Estimates, from a fitted model

# ML-estimated band-gap energy [eV]; ML-estimated atomic volume Ω [Å³]; ML-estimated bulk modulus [GPa]
Ba1.9Sr0.1AgSi3: 0.21 27 51
Bi2Cd4I7Zr2: 1.1 35 18.6
Li2FeSe2O6: 2.8 12.6 55
LiScSe2: 2.2 21 47.6
CuIrPtO4: 0.61 11.4 200
Sc2Sn2O7 (Fd-3m): 4.7 11.6 208
Ba3SnSb2Se7.2O0.8: 1.2 30 34.8
BaPr2Se4 (I-43d): 2.2 28 58